Predictions of a model fitted to DFT (not first-principles results).

Within ML-DFT (r2SCAN), NdPd3Si2 in C2/m, monoclinic is found to have a permittivity at 633 nm (ε2) of 13.5.